crystal & space group & case & functional & remark & defect formation energy for a midgap Fermi level, minimized over the allowed atomic chemical potentials [eV] \\
\hline
Bi$_3$SbTe$_6$ & P2$_1$/m, #11 & S$_{\mathrm{i}}$ center & an ML model of the study of a defect (r2SCAN+rVV10, against HSE06's band edges) & further charges may be stable & 1.07 \\